# Output of a DFT surrogate for possibly hypothetical materials (not first-principles results)

Ba₂HfAlSe₅ (space group #36) by ML-r2SCAN+rVV10 -> ρλ product along the best axis 29.1 ×10⁻¹⁶ Ω m²
InAg (space group Cmcm), neutral Ag vacancy, Ag-rich by ML-DFT (r2SCAN) -> formation energy before relaxation 0.59 eV
Ni₂Co₂₁Ca₆ (space group #225) by ML-DFT (r2SCAN) -> vibrational Helmholtz free energy at 200 K 11.0 meV atom⁻¹
Ra₂CrNbO₆ (space group #225), absolute temperature 300 K by ML-r2SCAN+U -> heat-capacity-weighted anharmonic linewidth (% of frequency) 1.57